crystal  space group  method  ε″ (interband, 1.25 eV)
Ba8AlGe3Ir2Rh2  Cmm2, no. 35  ML-r2SCAN+rVV10  17.1